Machine-learning estimates, not calculations

Compound; Space group; System; Method; Result
hexagonal La2O3; -; As_O-Y_La complex; ML-estimated HSE06; energy released by the reaction As_O(0) + Y_La(0) → As_O–Y_La(0) 0.35 eV
HfZrO4; Pc; Ba on Zr's site next to Sc on Hf's site, an ordered alloy; ML-predicted HSE06; binding energy (attraction positive) for Ba_Zr(-2) + Sc_Hf(-1) → Ba_Zr–Sc_Hf(-3) -0.18 eV
HfO2; Pca21; nearest-neighbour configuration of substitutional B on the Hf site and a single Ag atom replacing Hf; ML-HSE06; neutral binding energy 1.42 eV
wurtzite AlN; P63mc; B substituting for Al paired with a Se_N substitution; estimated HSE06; neutral complex dissociation energy 1.35 eV
4H-SiC; P63mc; first-neighbour pair formed by Al substituting for Si and the Al-on-Si substitution; ML-predicted HSE06; neutral complex dissociation energy 0.23 eV
α-Al2O3; -; La on Al's site next to interstitial C; estimated HSE06; energy gain upon La_Al(0) + C_i(+4) → La_Al–C_i(+4) 0.88 eV
argutite (GeO2); -; Br_O-N_O pair; ML-predicted HSE06; binding energy (Fermi level at the valence band's top) -0.99 eV
monoclinic ZrO2; P21/c; interstitial O atom paired with one F atom in an interstitial position at nearest-neighbour distance; surrogate HSE06; binding energy, neutral complex from neutral partners 0.46 eV
zinc-blende SiGe; -; substitutional W on the Si sublattice beside Ga at a Si site, an ordered alloy; ML-HSE06; energy released by the reaction Ga_Si(-1) + W_Si(+2) → Ga_Si–W_Si(+1) 0.58 eV
wurtzite GaN; -; B at a Ga site next to a Mn_i interstitial; ML-HSE06; reaction energy gain for B_Ga(0) + Mn_i(+2) → B_Ga–Mn_i(+2) 1.23 eV
β-Ga2O3; -; nearest-neighbour configuration of Mo on the Ga sublattice and the Mo_Ga substitutional defect; ML-predicted HSE06; charge-conserving binding energy for Mo_Ga(+1) + Mo_Ga(+2) → Mo_Ga–Mo_Ga(+3) -0.65 eV
diamond-cubic Ge; Fd-3m; complex of the Au-on-Ge substitution and one Mn atom in an interstitial position at nearest-neighbour separation; surrogate HSE06; binding energy with pair and constituents neutral 1.82 eV
alpha-quartz SiO2; P3221; complex of Al on the Si site and interstitial O; ML-predicted HSE06; binding energy (positive if they attract) (Al_Si(0) + O_i(0) → Al_Si–O_i(0)) 1.67 eV
c-In2O3; -; Ge on In's site next to interstitial Be; surrogate HSE06; binding energy of the +1 complex -0.17 eV
beta-Si3N4; P63/m; Ta_Si substitution next to interstitial H; ML-HSE06; binding energy associated with Ta_Si(+1) + H_i(-1) → Ta_Si–H_i(0) 1.92 eV
periclase (MgO); -; complex of Y on the Mg sublattice and one Sb atom in place of a host Mg atom at nearest-neighbour separation; ML-predicted HSE06; binding energy (positive if they attract) (between neutral defects) 1.76 eV
crystalline InGaZnO4, with Ga and Zn ordered in rows; -; one Al atom in place of a host In atom directly beside Re at a site normally held by In; estimated HSE06; fixed-charge binding energy (q = +3) 0.14 eV
c-BN; -; nearest-neighbor pair of an extra, interstitial hydrogen atom and germanium substituting for boron; ML-HSE06; binding energy of the pair in charge state +2 -0.51 eV
hafnon (HfSiO4); -; Ni_Si-Zn_Hf complex; ML-predicted HSE06; pair binding energy at total charge -5 -1.45 eV